Compound	Space group	Method	Remark	Estimated band-gap energy [eV]
DyTaO4	P42/mmc	ML-DFT-HSE06	4f levels left out	5.0
NaZn4AuSc2O8	R-3m	ML-DFT-HSE06	-	2.6
Na3In29As9N21	P31m	ML-DFT-HSE06	-	0.1
Pd6TiSb	I4/mcm	ML-DFT-HSE06	-	0.0
ZnInSe2Cl	P-4	ML-DFT-HSE06	-	2.5
AlSi8C8N	P3m1	ML-DFT-HSE06	-	2.5
RbCdScCl6	P-31c	ML-DFT-HSE06	-	5.4
RhCo2SnC	C2/m	ML-DFT-HSE06	-	0.0
ScAl2ClO4	C2/m	ML-GW (G0W0@r2SCAN)	-	7.4
K2PtSeO	P-3m1	ML-DFT-HSE06	-	2.3
CdFe4CoF16	P31c	ML-DFT-HSE06	-	3.4
Mg3Hf2MoO9	C2/m	ML-DFT-HSE06	-	2.0
Ca12Lu23BO48	Cm	ML-DFT-HSE06	-	4.8
LaNiPb3	Cmmm	ML-DFT-HSE06	-	0.0
NbMoSe3Cl	P3m1	ML-HSE06+D3	-	1.0
GaPtTe	F-43m	ML-HSE06 with spin-orbit coupling	-	0.0